Surrogate-model predictions

Calculations on tetragonal BaSrTi2O6 (110) [perovskite (100)]/cubic ZnS (110) with ML-estimated r2SCAN+rVV10 yield a work of separation of 0.59 J/m2.
Calculations on cubic CoAl (110)/cubic Ir3Ge7 (110) with ML-estimated r2SCAN+rVV10 yield a work of separation of 3.16 J/m2.
Calculations on orthorhombic Pd2B (101)/cubic SnTe (110) with ML-estimated r2SCAN+rVV10 (remark: this method failed a lab check: work of separation) yield a work of separation of 1.33 J/m2.
With ML-estimated r2SCAN+rVV10, we obtain for hexagonal NbSe2 (0001)/cubic CoSi (100) a work of separation of 1.35 J/m2.
With ML-estimated r2SCAN+rVV10, we obtain for cubic YH2 (110)/chalcopyrite MgGeP2 (100) (remark: this method failed a lab check: work of separation) a work of separation of 2.05 J/m2.
Calculations on fcc Au (110)/trigonal MgBr2 (0001) with ML-estimated r2SCAN+rVV10 (remark: this method failed a lab check: work of separation) yield a work of separation of 0.37 J/m2.
With ML-estimated r2SCAN+rVV10, we obtain for orthorhombic Ti3B4 (001)/orthorhombic FeAl6 (100) a work of separation of 3.18 J/m2.
Calculations on P2/c MgWO4(010) on Fm-3m Li2Te(110) with ML-estimated r2SCAN+rVV10 yield a work of separation of 0.4 J/m2.
With ML-estimated r2SCAN+rVV10, we obtain for tetragonal MnGa (001)/cubic KCl (100) (remark: this method failed a lab check: work of separation) a work of separation of 0.35 J/m2.
With ML-estimated r2SCAN+rVV10, we obtain for cubic NiMnSb (111)/orthorhombic Y3Ge5 (010) a work of separation of 2.19 J/m2.
With ML-estimated r2SCAN+rVV10, we obtain for cubic PbSe (100)/cubic CdS (110) a work of separation of 0.38 J/m2.
Calculations on cementite-type Cr3C (010)/orthorhombic RbO (011) with ML-estimated r2SCAN+rVV10 (remark: this method failed a lab check: work of separation) yield a work of separation of 0.64 J/m2.
Calculations on rock-salt TbAs (100)/CsCl-type SmRh (110) with ML-estimated r2SCAN+rVV10 yield a work of separation of 1.74 J/m2.
Calculations on cubic Ge (100)/cubic CaF2 (110) with ML-estimated r2SCAN+rVV10 yield a work of separation of 0.5 J/m2.
With ML-estimated r2SCAN+rVV10, we obtain for body-centered tetragonal In (001)/orthorhombic RuB2 (100) a work of separation of 2.01 J/m2.
Calculations on monoclinic MoO2 (010)/trigonal BaSb2O6 (11-20) with ML-estimated r2SCAN+rVV10 (remark: this method failed a lab check: work of separation) yield a work of separation of 2.03 J/m2.
Calculations on trigonal TiTe2 (0001)/rock-salt LiF (100) with ML-estimated r2SCAN+rVV10 (remark: this method failed a lab check: work of separation) yield a work of separation of 0.17 J/m2.
Calculations on triclinic Fe3Al2Si3 (001)/rock-salt CdO (100) with ML-estimated r2SCAN+rVV10 yield a work of separation of 2.09 J/m2.
With ML-estimated r2SCAN+rVV10, we obtain for Fd-3m YPt2(110) on Pnnm FeAs2(010) (remark: this method failed a lab check: work of separation) a work of separation of 2.17 J/m2.
Calculations on fcc Pt (100)/cubic Mo3Si (100) with ML-estimated r2SCAN+rVV10 yield a work of separation of 5.35 J/m2.
Calculations on I4/mmm Gd2BiO2(001) on Pm-3m KMgF3(100) with ML-estimated r2SCAN+rVV10 (remark: this method failed a lab check: work of separation) yield a work of separation of 1.36 J/m2.
With ML-estimated r2SCAN+rVV10, we obtain for cubic AlP (100)/tetragonal BaO2 (001) a work of separation of 1.34 J/m2.
With ML-estimated r2SCAN+rVV10, we obtain for cubic LaPd3 (110)/orthorhombic antiperovskite Sr3SiO (100) (remark: this method failed a lab check: work of separation) a work of separation of 2.02 J/m2.
With ML-estimated r2SCAN+rVV10, we obtain for orthorhombic CoB (001)/scheelite CaWO4 (101) (remark: this method failed a lab check: work of separation) a work of separation of 1.01 J/m2.